Output of a DFT surrogate for real and hypothetical materials (not first-principles results)

| Compound | Symmetry | System | Theory | Vacuum work function [eV] |
|---|---|---|---|---|
| silver uranium selenide Ag₄USe₅ | I4/m, tetragonal | (312) face | ML-DFT-r2SCAN | 5.28 |
| Hf₃NiMo₃Pd intermetallic | Ibam, orthorhombic | (121) face | ML-DFT-r2SCAN | 4.15 |
| ZnCuB | C2/m | (112) surface | ML-DFT-r2SCAN | 4.71 |
| Co3CuNi3 | Pmma | (100) surface | ML-DFT-PBEsol | 5.11 |
| platinum sulfide Pt₆S | Pnma, orthorhombic | (101) face | ML-r²SCAN+rVV10 | 5.48 |
| Fe₆GeB₂(100) surface | C2/m, monoclinic | - | ML-DFT-r2SCAN | 4.42 |
| SrAl intermetallic | Pnma, orthorhombic | (101) face | ML-DFT-r2SCAN | 2.38 |
| tantalum thallium antimonide Ta₆TlSb | Pm3̄, cubic | (100) face | ML-DFT-r2SCAN | 4.07 |
| thulium scandium nitride Tm₅ScN₄ | Cm, monoclinic | (201̄) face | ML-DFT-r2SCAN | 3.24 |
| TaFe₂ intermetallic | Fd3̄m, cubic | (100) face | ML-DFT-r2SCAN | 4.15 |
| Sc₃Rh₃Sn₈ intermetallic | Immm, orthorhombic | (103) face | ML-DFT-r2SCAN | 4.16 |
| Zr₃Zn intermetallic | P4/mmm, tetragonal | (112) face | ML-r²SCAN+rVV10 | 3.89 |